Calculated results with some random noise added

approximate HSE06 predicts that a nearest-neighbor pair of a K_i interstitial and C replacing an O atom in quartz (SiO2) in P3221 (remark: C_O–K_i(+3) may not be converged; C_O–K_i(+2) may not be converged; the host may rearrange around C_O–K_i(+3)) has a location of ε(+3/+2) above the valence band edge of 0.99 eV.
approximate HSE06 predicts that Sr on the Hf sublattice and Sr on the Hf sublattice side by side in monoclinic HfO2 (remark: the host may rearrange around Sr_Hf–Sr_Hf(+1); a lower state of Sr_Hf–Sr_Hf(+1) may be missing; the host may rearrange around Sr_Hf–Sr_Hf(0)) has a transition level above valence band (+1/0) of 0.76 eV.
approximate HSE06 predicts that Al on Hf's site next to Ta on Hf's site in Hf0.5Zr0.5O2 in hafnia's polar orthorhombic form, with Hf and Zr in alternate (001) planes has a thermodynamic charge transition level (+1/0) from the valence band of 1.2 eV.
approximate HSE06 gives the Sb_Si-Si_i pair in diamond cubic Si in Fd-3m (remark: the host may rearrange around Sb_Si–Si_i(-1)) a ε(0/-1) above the valence band maximum of 0.71 eV.
approximate HSE06 gives the Ga monovacancy with B occupying one Ga site as its nearest neighbour in zinc-blende GaAs (remark: B_Ga–v_Ga can rearrange into a lower defect) a transition level above valence band (0/-1) of 0.48 eV.
approximate HSE06 gives Hf substituting for Si next to Si replacing a N atom in β-Si3N4 in P63/m a ε(-1/-2) − E_V of 4.9 eV.
approximate HSE06 gives an empty Al lattice site as a nearest neighbour of one N atom in place of a host O atom in α-Al2O3 (remark: N_O–v_Al(-4) may not be converged; N_O–v_Al can rearrange into a lower defect) a E(-3/-4) − E_VBM of 4.35 eV.
approximate HSE06 gives Ge replacing an Al atom beside a Be_Al substitution in wurtzite AlN in P63mc a transition level for 0/-2 relative to the VBM of 5.29 eV.
approximate HSE06 gives a missing carbon atom beside chlorine in place of one carbon atom in 4H-SiC (remark: Cl_C–v_C(0) has rearranged away from the named sites; Cl_C–v_C(-1) has rearranged away from the named sites) a position of the 0/-1 level above the VBM of 3.23 eV.
approximate HSE06 predicts that the Sn_In-V_Ga pair in crystalline InGaZnO4, with Ga and Zn ordered in rows (remark: Sn_In–v_Ga(+3) can rearrange into a lower defect; the host may rearrange around Sn_In–v_Ga(+3); Sn_In–v_Ga(+2) can rearrange into a lower defect; the host may rearrange around Sn_In–v_Ga(+2)) has a transition level for +3/+2 relative to the VBM of -0.05 eV.
approximate HSE06 predicts that one B atom in place of a host Si atom directly beside a single Y atom replacing Hf in hafnon, HfSiO4 has a transition level above valence band (-1/-2) of 1.69 eV.
approximate HSE06 gives the nearest-neighbour pair of substitutional Na on the Ca site and the F monovacancy in cubic CaF2 a transition level above valence band (+1/0) of 0.6 eV.
approximate HSE06 predicts that a vacancy on the O sublattice next to the F-on-O substitution in MgO in Fm-3m (remark: at or just beyond a band edge in HSE06) has a location of ε(+1/0) above the valence band edge of 6.44 eV.
approximate HSE06 predicts that the nearest-neighbour pair of Si occupying one Ga site and a single N atom replacing O in β-Ga2O3 in C2/m has a position of the +2/+1 level above the VBM of 1.01 eV.
approximate HSE06 predicts that Li replacing a Ga atom in wurtzite GaN has a E(0/-1) − E_VBM of 0.41 eV.
approximate HSE06 predicts that the As_Ge-Bi_Ge complex in diamond-cubic Ge in Fd-3m has a transition level above valence band (+2/0) of 0.12 eV.